At the ML-r2SCAN meta-GGA level, the (102) RbKNaAlH<sub>2</sub>F<sub>4</sub> surface [P4<sub>2</sub>/mmc] (from the bulk band edges) shows an IP of 5.7 eV.

According to ML-r²SCAN+rVV10, the ScS(100) [Fm-3m]/PtO<sub>2</sub>(110) [Pnnm] interface (remark: this method failed a lab check) has an ideal work of separation (W<sub>sep</sub>) of 4.3 J m⁻².